Predictions of a model fitted to DFT for known or invented materials (not first-principles results).

ML-r²SCAN+rVV10 run on La6PdBr8 (#148) finished: heat of formation = -1.80 eV per atom
ML-DFT (r2SCAN) run on ThRh2Zn (#123) finished: ω_p = 4.36 eV
ML-DFT (r2SCAN) run on ZrRu (#221) finished: bulk resistivity at room temperature = 4.9 micro-ohm cm
ML-DFT (r2SCAN) run on Ni3Zn (#221), neutral point defect V_Ni, μ_Ni at the Ni-rich limit finished: defect formation enthalpy ΔH_f = 1.36 eV